# Approximate values from a learned model for possibly hypothetical materials

a-Si-Sr-Mg-La-O (cation ratio Si:Sr:Mg:La = 55:24:12:9) was studied in ML-DFT-r2SCAN (remark: a learned potential made the glass), where its formation energy equals -3.13 eV/atom.
Within an ML model of a calculation of effective masses (r2SCAN on HSE06's structure, without spin-orbit coupling), Cd1 La3 Li1 O6 (space group R-3c) is found to have a mean hole mass of 2.53 mₑ.